{"formula": "WNi7", "sg": "P-6m2", "case": "Ni migration by the vacancy mechanism, path: the easiest", "xc": "ML-r2SCAN on a learned potential's paths", "migration barrier [eV]": 1.03}
{"formula": "AgAlO2", "sg": "I-42d", "case": "migration of the silver vacancy, ion charge: 1, path: the easiest", "xc": "ML-HSE06 on a learned potential's paths", "migration barrier [eV]": 0.26}
{"formula": "Cu3InS4", "sg": "Pmn2_1", "case": "migration of the copper vacancy, ion charge: 1, path: the easiest", "xc": "ML-r2SCAN on a learned potential's paths", "migration barrier [eV]": 0.85}
{"formula": "InAl2Sb3", "sg": "P3m1", "case": "indium hopping between interstitial positions, ion charge: 3, path: the easiest", "xc": "ML-r2SCAN on a learned potential's paths", "migration barrier [eV]": 0.60}
{"formula": "BaInAs", "sg": "P6_3/mmc", "case": "migration of the barium vacancy, path: the easiest", "xc": "ML-r2SCAN+rVV10 on a learned potential's paths", "migration barrier [eV]": 1.57}
{"formula": "P2N3", "sg": "Pnma", "case": "nitrogen hopping between interstitial positions, path: the easiest", "xc": "ML-r2SCAN on a learned potential's paths", "migration barrier [eV]": 0.94}
{"formula": "Ta2OsIrSnSb", "sg": "R3m", "case": "Ir migration by the interstitial mechanism, path: the easiest", "xc": "ML-HSE06 on a learned potential's paths", "migration barrier [eV]": 1.40}
{"formula": "Sr3Sn2O7", "sg": "Cmcm", "case": "O migration by the vacancy mechanism, charge: -2, path: the easiest", "xc": "ML-r2SCAN on a learned potential's paths", "migration barrier [eV]": 0.58}